Estimated by a model fitted to DFT

ML-estimated r2SCAN+rVV10 predicts that the Al(001)–BaWO4(101) (scheelite structure) interface (remark: this method failed a lab check: a work of adhesion's change between two substrates) has a reversible work per unit area to separate the interface into two free surfaces of 0.57 J/m2. ML-estimated r2SCAN+rVV10 gives cubic Li(110)/tetragonal Ti3Ge(101) a work per unit area to separate the interface into two free surfaces of 1.83 J/m2. ML-estimated r2SCAN+rVV10 gives orthorhombic V6Si5(110)/cubic NaI(100) (remark: this method failed a lab check: work of separation) a work per unit area to separate the interface into two free surfaces of 0.37 J/m2. ML-estimated r2SCAN+rVV10 predicts that orthorhombic AuSn4(010)/orthorhombic ZrPtGe(001) has a work per unit area to separate the interface into two free surfaces of 2.13 J/m2. ML-estimated r2SCAN+rVV10 gives cubic Li(110)/hexagonal Pt2Ge(10-10) a work per unit area to separate the interface into two free surfaces of 2.61 J/m2. ML-estimated r2SCAN+rVV10 predicts that tetragonal Nb4N5(100)/hexagonal Re(10-10) has a work per unit area to separate the interface into two free surfaces of 3.28 J/m2. ML-estimated r2SCAN+rVV10 gives cubic Rh(111)/hexagonal GaS(0001) (remark: this method failed a lab check: work of separation) a work per unit area to separate the interface into two free surfaces of 1.21 J/m2. ML-estimated r2SCAN+rVV10 predicts that cubic PtIn2(110)/W(110) [Im-3m] has a work per unit area to separate the interface into two free surfaces of 3.68 J/m2. ML-estimated r2SCAN+rVV10 gives the Cu(001)–YF3(001) (β-YF3 structure) interface (remark: this method failed a lab check: a work of adhesion's change between two substrates) a reversible work per unit area to separate the interface into two free surfaces of 0.67 J/m2. ML-estimated r2SCAN+rVV10 predicts that orthorhombic Nb2B3(111)/hexagonal Zn(0001) has a work per unit area to separate the interface into two free surfaces of 2.33 J/m2. ML-estimated r2SCAN+rVV10 gives I-42d CdSnAs2(100) on I-42m Cu2CdSnTe4(001) a work per unit area to separate the interface into two free surfaces of 0.55 J/m2. ML-estimated r2SCAN+rVV10 gives orthorhombic NiSb2(110)/hexagonal TaGe2(10-11) a work per unit area to separate the interface into two free surfaces of 2.11 J/m2.